Rough figures, taken from calculations and perturbed at random

## Al2O3 (R-3c), C_int in charge state -2, corundum
approximate HSE06 results
kinetic barrier to long-range diffusion (in all three dimensions): 1.69 eV

## h-BN (P63/mmc), single Si atom replacing B immediately neighbouring the V_N defect
approximate HSE06 results
remark: Si_B–v_N(0) has rearranged away from the named sites
+1/0 level relative to the VBM: 2.02 eV

## fluorite CaF2, In_Ca bound to a nearest-neighbour Ca vacancy in the -1 charge state
approximate r2SCAN results
rate-limiting migration barrier (in all three dimensions): 2.43 eV

## monoclinic ZrO2, nearest-neighbour pair of the Cl-on-O substitution and the Sr_Zr substitutional defect
approximate HSE06 results
binding energy (positive if they attract) (Cl_O(+1) + Sr_Zr(-2) → Cl_O–Sr_Zr(-1)): 1.05 eV

## wurtzite AlN, substitutional S on the N sublattice beside a Ga atom occupying an Al site
approximate HSE06 results
neutral binding energy: 0.16 eV

## zinc-blende GaAs, first-neighbour pair formed by Si occupying one Ga site and S substituting for As
approximate HSE06 results
ε(+1/0) − E_V: 1.02 eV

## rock-salt MgO, Li on Mg's site next to a vacancy of Mg
approximate HSE06 results
complex binding energy with E_F at the conduction band's bottom: -0.62 eV

## HfZrO4, W interstitial carrying total charge +2, ordered ferroelectric
approximate r2SCAN results
migration energy (along [0 0 1]): 2.88 eV

## HfO2 (Pca21), N_O-Si_Hf pair
approximate HSE06 results
remark: some electrons of N_O–Si_Hf(-3) may be the host's own; N_O–Si_Hf(-6) may not be converged; some electrons of N_O–Si_Hf(-6) may be the host's own
thermodynamic charge transition level (-3/-6) from the valence band: 5.79 eV

## crystalline InGaZnO4, with Ga and Zn ordered in rows, W on In's site next to interstitial O
approximate HSE06 results
defect-pair binding energy for W_In(+1) + O_i(0) → W_In–O_i(+1): 1.84 eV

## 4H-SiC, one Be atom in place of a host Si atom adjacent to an interstitial O atom
approximate HSE06 results
remark: Be_Si–O_i can rearrange into a lower defect
binding energy associated with Be_Si(-1) + O_i(0) → Be_Si–O_i(-1): 1.52 eV

## rhombohedral LaAlO3, Mg on the Al sublattice adjacent to the Hf_Al substitutional defect
approximate HSE06 results
complex binding energy, Hf_Al(+1) + Mg_Al(+1) → Hf_Al–Mg_Al(+2): -0.41 eV

## wurtzite ZnO, nearest-neighbour pair of the Cl-on-O substitution and Na substituting for Zn
approximate HSE06 results
remark: a level of Na_Zn may be missing
binding energy (positive if they attract) (Fermi level at the valence band's top): 0.68 eV

## GeO2, interstitial Ar atoms carrying total charge 0, rutile
approximate r2SCAN results
diffusion barrier (along [0 0 1]): 0.09 eV

## diamond cubic Si (Fd-3m), nearest-neighbour pair of substitutional C on the Si site and interstitial Co
approximate HSE06 results
association energy for C_Si(0) + Co_i(0) → C_Si–Co_i(0): 0.64 eV

## diamond, nearest-neighbour configuration of a single B atom replacing C and a vacancy on the C sublattice
approximate HSE06 results
ε(0/-1) referenced to the valence band edge: 1.96 eV

## BeO (P63mc), N_O–V_O pair, q = +1, wurtzite
approximate HSE06 results
migration barrier (within the (0 0 1) plane): 2.47 eV